Estimated by a model fitted to DFT

Task: estimate the surrogate HSE06 result for a Cl atom occupying an O site next to a Ga atom occupying an O site in cubic Y2O3 (space group Ia-3).
Answer: binding energy (positive if they attract) (Cl_O(+1) + Ga_O(0) → Cl_O–Ga_O(+1)) 0.62 eV

Task: estimate the ML-HSE06 result for the nearest-neighbour pair of an interstitial H atom and S occupying one O site in cuprite Cu2O.
Answer: association energy for S_O(0) + H_i(-1) → S_O–H_i(-1) 0.05 eV